Machine-learning estimates, not calculations

Within surrogate r2SCAN+rVV10, a Cr<sub>2</sub>AlC(0001) [P6<sub>3</sub>/mmc]/Zr<sub>9</sub>S<sub>2</sub>(101) [I4<sub>1</sub>/amd] stack is found to have an ideal work of separation of 3.97 J/m^2.

P4/mmm MnIr(110) on P-3m1 HfTe2(0001) was studied in surrogate r2SCAN+rVV10, where its ideal work of separation equals 1.35 J/m^2.

Cmcm CrB(010) on I4/mcm Hf2Si(001) was studied in surrogate r2SCAN+rVV10, where its ideal work of separation equals 5.59 J/m^2.

Within surrogate r2SCAN+rVV10, R3m MoS2(0001) on I-42d CuInS2(101) is found to have an ideal work of separation of 0.26 J/m^2.

Within surrogate r2SCAN+rVV10, a TiO<sub>2</sub>(110) [P4<sub>2</sub>/mnm]/Mg<sub>2</sub>Si(110) [Fm-3m] stack is found to have an ideal work of separation of 1.74 J/m^2.

Within surrogate r2SCAN+rVV10, a TbHg(110) [Pm-3m]/Ti<sub>5</sub>Te<sub>4</sub>(110) [I4/m] stack is found to have an ideal work of separation of 1.38 J/m^2.

Within surrogate r2SCAN+rVV10, a WC(10-10) [P-6m2]/TiSe<sub>2</sub>(0001) [P-3m1] stack is found to have an ideal work of separation of 0.41 J/m^2.

a NiSi(111) [Pnma]/WB(001) [I4<sub>1</sub>/amd] stack was studied in surrogate r2SCAN+rVV10, where its ideal work of separation equals 3.6 J/m^2.

Within surrogate r2SCAN+rVV10, P42/mnm MoO2(100) on P6422 TaSi2(0001) is found to have an ideal work of separation of 2.21 J/m^2.

a CuAu<sub>3</sub>(100) [Pm-3m]/ZrS(001) [P4/nmm] stack was studied in surrogate r2SCAN+rVV10, where its ideal work of separation equals 1.22 J/m^2.

a Cu<sub>3</sub>NbSe<sub>4</sub>(100) [P-43m]/PtS(101) [P4<sub>2</sub>/mmc] stack was studied in surrogate r2SCAN+rVV10, where its ideal work of separation equals 0.61 J/m^2.

a Co<sub>2</sub>B(211) [I4/mcm]/IrO<sub>2</sub>(101) [P4<sub>2</sub>/mnm] stack was studied in surrogate r2SCAN+rVV10, where its ideal work of separation equals 3.22 J/m^2.

a LaTe(100) [Fm-3m]/Ta<sub>2</sub>Se<sub>3</sub>(10-1) [P2<sub>1</sub>/m] stack was studied in surrogate r2SCAN+rVV10, where its ideal work of separation equals 1.01 J/m^2.

a Mo<sub>3</sub>Si(111) [Pm-3n]/Pd(111) [Fm-3m] stack was studied in surrogate r2SCAN+rVV10, where its ideal work of separation equals 4.56 J/m^2.

Within surrogate r2SCAN+rVV10, Fm-3m YP(100) on Fm-3m RbI(100) (remark: this method failed a lab check: work of separation) is found to have an ideal work of separation of 0.26 J/m^2.

Within surrogate r2SCAN+rVV10, a Ni<sub>3</sub>Sn<sub>4</sub>(001) [C2/m]/NiAl(110) [Pm-3m] stack is found to have an ideal work of separation of 2.2 J/m^2.

Na(110) bonded to MnP-type PtSi(011) was studied in surrogate r2SCAN+rVV10 (remark: this method has passed no lab check, and failed one on pairs that react), where its ideal work of separation equals 1.6 J/m^2.

Im-3m Nb(110) on P63/mmc BaNiO3(11-20) was studied in surrogate r2SCAN+rVV10 (remark: this method failed a lab check: work of separation), where its ideal work of separation equals 4.73 J/m^2.

P42/nmc Nb4O5(100) on P-3m1 AgScSe2(0001) was studied in surrogate r2SCAN+rVV10 (remark: this method failed a lab check: work of separation), where its ideal work of separation equals 1.98 J/m^2.

Within surrogate r2SCAN+rVV10, a Nb<sub>3</sub>Te<sub>4</sub>(10-10) [P6<sub>3</sub>/m]/Mo<sub>2</sub>B(001) [I4/mcm] stack is found to have an ideal work of separation of 2.26 J/m^2.

Pm-3m NiAl(110) on Fm-3m CoSi2(110) was studied in surrogate r2SCAN+rVV10, where its ideal work of separation equals 3.14 J/m^2.

NbGe2 (0001)/Ag2BaSnSe4 (010) was studied in surrogate r2SCAN+rVV10 (remark: this method failed a lab check: work of separation), where its ideal work of separation equals 1.14 J/m^2.

P6/mmm LaZn5(10-10) on I-42d CdGeAs2(110) was studied in surrogate r2SCAN+rVV10 (remark: this method failed a lab check: work of separation), where its ideal work of separation equals 2.03 J/m^2.

Within surrogate r2SCAN+rVV10, a CoB(110) [Pnma]/CaMoO<sub>4</sub>(101) [I4<sub>1</sub>/a] stack (remark: this method failed a lab check: work of separation) is found to have an ideal work of separation of 1.2 J/m^2.

Within surrogate r2SCAN+rVV10, a Pb(111) [Fm-3m]/BaCu<sub>2</sub>Se<sub>2</sub>(001) [Pnma] stack (remark: this method failed a lab check: work of separation) is found to have an ideal work of separation of 1.12 J/m^2.

a V<sub>3</sub>Ge(100) [Pm-3n]/TbAs(100) [Fm-3m] stack was studied in surrogate r2SCAN+rVV10, where its ideal work of separation equals 2.17 J/m^2.

a PtTe<sub>2</sub>(0001) [P-3m1]/Co(111) [Fm-3m] stack was studied in surrogate r2SCAN+rVV10, where its ideal work of separation equals 1.79 J/m^2.

a SrS(100) [Fm-3m]/MnF<sub>2</sub>(100) [P4<sub>2</sub>/mnm] stack was studied in surrogate r2SCAN+rVV10, where its ideal work of separation equals 0.67 J/m^2.

a FeAl<sub>6</sub>(111) [Cmcm]/YAg(100) [Pm-3m] stack was studied in surrogate r2SCAN+rVV10, where its ideal work of separation equals 2.59 J/m^2.

a RuO<sub>2</sub>(100) [P4<sub>2</sub>/mnm]/Ca<sub>4</sub>As<sub>2</sub>O(001) [I4/mmm] stack was studied in surrogate r2SCAN+rVV10 (remark: this method failed a lab check: work of separation), where its ideal work of separation equals 1.7 J/m^2.

a Co(100) [Fm-3m]/Sr<sub>3</sub>Sn<sub>2</sub>O<sub>7</sub>(100) [Cmcm] stack was studied in surrogate r2SCAN+rVV10 (remark: this method failed a lab check: work of separation), where its ideal work of separation equals 0.76 J/m^2.

Ir(001) on NiSi2(111) (fluorite structure) was studied in surrogate r2SCAN+rVV10 (remark: this method has passed no lab check, and failed one on pairs that react), where its ideal work of separation equals 4.66 J/m^2.